Estimates for ideal, clean interfaces

| crystal | functional | work per unit area to separate the interface into two free surfaces [J/m2] |
|---|---|---|
| YNi2(110) deposited on Ho(10-11) | surrogate r2SCAN+rVV10 | 3.27 |
| Zr3Te(100) deposited on Au(100) | surrogate r2SCAN+rVV10 | 3.17 |